Surrogate-model predictions

At the estimated HSE06 level, a N interstitial beside a Re atom occupying a C site in 4H-SiC (remark: shallow levels aren't counted) shows a transition level above valence band (+1/0) of 2.02 eV. At the ML-estimated HSE06 level, a nearest-neighbor pair of a Li atom at an interstitial site and P on the Hf site in baddeleyite-type HfO2 (remark: shallow levels aren't counted) shows a transition level above valence band (+2/0) of 3.81 eV. According to ML-HSE06, a nearest-neighbor pair of a Si atom occupying a Zr site and substitutional Ge on the Zr sublattice in monoclinic ZrO2 (remark: shallow levels aren't counted) has a +1/0 level relative to the VBM of 0.81 eV.